Q: What does ML-r2SCAN meta-GGA give for Mg12TiMnZn10 in P321?
A: The C_abs/V of a small sphere in water (700–1350 nm) is 2.46 μm²/μm³.

Task: estimate the ML-r2SCAN meta-GGA result for BaIr₂AgGa₄ in R3̄m.
Answer: −ε1/ε2 at 633 nm 0.38

Task: estimate the ML-r2SCAN+rVV10 result for AlTi₂S₄ in C2/m.
Answer: density of states at the Fermi level 0.332 per eV per atom

Task: estimate the ML-r2SCAN+rVV10 result for non-crystalline Si₀.₇₆Ge₀.₂₄O₁.₂₄N₀.₅₀₇ (remark: a learned potential made the glass).
Answer: average distance between bonded atoms 1.707 Å

Q: What does ML-r2SCAN meta-GGA give for Sc₃Li₂Ni₂ in Cmmm?
A: The normalized volume derivative of the magnetic moment, (V/M)(dM/dV) is 0.79.

Task: estimate the ML-r2SCAN meta-GGA result for Fe₂Ni₃As in P6₃/m.
Answer: ferromagnetic stabilization energy relative to the lowest competing magnetic order 12 meV per magnetic atom

Task: estimate the ML-r2SCAN meta-GGA result for Mg₈Al₈AgPd₆ in Immm.
Answer: imaginary part of the interband dielectric function at 2 eV 12.8

Task: estimate the ML-r2SCAN meta-GGA result for CaSc₂RuC₄ in C2/m.
Answer: vm 4.51 km s⁻¹